# Neural-network predictions for real and hypothetical materials (not calculations)

With ML-r2SCAN, we obtain for Al3Be on amorphous HfO2 with 2 O/nm² between them (remark: a learned potential made the glass) a rigid work of separation of 2.85 J m⁻².

With ML-r2SCAN, we obtain for W$_3$Mo in contact with amorphous ZrO$_2$ (remark: a learned potential made the glass) a rigid work of separation of 3.08 J m⁻².